Estimated by a model fitted to DFT

According to ML-r2SCAN+rVV10, the Ir(001)–diamond-type C(001) interface (remark: this method failed its lab check) has a W_sep of 4.08 J m⁻².

According to ML-r2SCAN+rVV10, I-43d Cu15Si4(110) on Ia-3 Sc2O3(110) (remark: this method failed a lab check: work of separation) has a W_sep of 1.63 J m⁻².